Estimated by a model fitted to DFT

Q: What does ML-predicted r2SCAN+rVV10 give for the cubic Nb₃Ge(110)/orthorhombic Cu₂SnTe₃(010) interface?
A: The separation work is 3.1 J/m².

Task: estimate the ML-predicted r2SCAN+rVV10 result for Na(110) on Ti₅Si₃(10−10) (Mn5Si3 type) (remark: this method has passed no lab check, and failed one on pairs that react).
Answer: ideal work of separation (W_sep) 1.25 J/m²

Task: estimate the ML-predicted r2SCAN+rVV10 result for the cubic ScPdSb(110)/tetragonal MgF₂(100) interface.
Answer: separation work 0.57 J/m²

Task: estimate the ML-predicted r2SCAN+rVV10 result for Pm-3m SrTl(110) on P6/mmm AlB2(10-12).
Answer: separation work 1.74 J/m²